Estimates for ideal, clean interfaces

crystal	theory	remark	work of separation [J/m²]
gold(001) deposited on sinoite-type disilicon dinitride oxide (110)	estimated r²SCAN+rVV10	this method failed its lab check	1.28
Pnma YFeO3(100) on F-43m ScPtSb(110)	estimated r²SCAN+rVV10	-	1.95
MnIr(112) (P4/mmm)/indium fluoride (10-14) (R-3c)	estimated r²SCAN+rVV10	this method failed a lab check: work of separation	1.99
nickel germanide (011) (Pnma)/platinum(100) (Fm-3m)	estimated r²SCAN+rVV10	-	3.62
copper gallium diselenide (101) (I-42d)/germanium dioxide (110) (P42/mnm)	estimated r²SCAN+rVV10	-	0.79
Zr5Si3(10-10) (P63/mcm)/lanthanum monosulfide (100) (Fm-3m)	estimated r²SCAN+rVV10	-	2.06
zinc tungstate (110) (P2/c)/MgB9N(10-11) (R-3m)	estimated r²SCAN+rVV10	-	2.32
silver(111) (Fm-3m)/MgBe2N2(10-11) (P-3m1)	estimated r²SCAN+rVV10	this method failed a lab check: work of separation	0.72
magnesium fluoride (110) (P42/mnm)/Cs2P3(111) (Fmmm)	estimated r²SCAN+rVV10	-	0.44
I-42d CuInTe2(110) on F-43m ScNiBi(110)	estimated r²SCAN+rVV10	-	1.68
lanthanum tantalate (100) (P21/c)/aluminum arsenide (110) (F-43m)	estimated r²SCAN+rVV10	-	1.27
Bi2Al4O9(100) (Pbam)/barium zinc fluoride (010) (Cmc21)	estimated r²SCAN+rVV10	-	0.59
copper niobium sulfide (100) (P-43m)/AgScSe2(10-14) (P-3m1)	estimated r²SCAN+rVV10	-	0.9
Fd-3m YNi2(111) on Fm-3m MgS(100)	estimated r²SCAN+rVV10	this method failed a lab check: work of separation	1.45
hafnium digermanide (010) (Cmcm)/Ir2Si(001) (Pnma)	estimated r²SCAN+rVV10	-	3.57
Pm-3m YAg(110) on Fddd Sc2S3(001)	estimated r²SCAN+rVV10	this method failed a lab check: work of separation	1.89
Ta2Se3(10-1) (P21/m)/Ta3Al2C(110) (P4132)	estimated r²SCAN+rVV10	-	1.74
strontium manganite (111) (Pm-3m)/lanthanum aluminate (0001) (R-3c)	estimated r²SCAN+rVV10	-	1.99
molybdenum monocarbide (10-10) (P-6m2)/titanium dioxide (110) (P42/mnm)	estimated r²SCAN+rVV10	this method failed a lab check: work of separation	0.89
Mo5Ge3(110) (I4/mcm)/niobium phosphide (001) (I41md)	estimated r²SCAN+rVV10	-	4.42
titanium aluminide (101) deposited on B-terminated CuAl2-type dimolybdenum boride (001)	estimated r²SCAN+rVV10	this method has passed no lab check, and failed one on pairs that react	4.34
Pm-3n Nb3Pt(110) on F-43m ScPtSb(110)	estimated r²SCAN+rVV10	this method failed a lab check: work of separation	2.97
titanium aluminide (101) (P4/mmm)/tantalum dioxide (101) (P42/mnm)	estimated r²SCAN+rVV10	-	3.25
Pbcn W2C(010) on P-3m1 Ge2As2Te5(0001)	estimated r²SCAN+rVV10	this method failed a lab check: work of separation	2.01
rhodium(100) (Fm-3m)/Zr5Al3C(10-10) (P63/mcm)	estimated r²SCAN+rVV10	-	5.59
Pd7Se4(100) (P21212)/NiSi3P4(100) (I-42m)	estimated r²SCAN+rVV10	this method failed a lab check: work of separation	2.25
lanthanum ferrite (100) (Pnma)/zinc aluminate (110) (Fd-3m)	estimated r²SCAN+rVV10	-	3.09
indium bismuthide (001) (P4/nmm)/Cr5B3(001) (I4/mcm)	estimated r²SCAN+rVV10	-	2.37
YMg(100) (Pm-3m)/magnesium silicide (110) (Fm-3m)	estimated r²SCAN+rVV10	this method failed a lab check: work of separation	1.92
Nb3Pt(110) (Pm-3n)/silver indium telluride (110) (I-42d)	estimated r²SCAN+rVV10	this method failed a lab check: work of separation	2.42
cesium dichloroiodide (10-11) (R-3m)/NbRuSb(110) (F-43m)	estimated r²SCAN+rVV10	-	2.16
copper(I) iodide (111)A (F-43m)/molybdenum diselenide (0001) (P63/mmc)	estimated r²SCAN+rVV10	-	0.23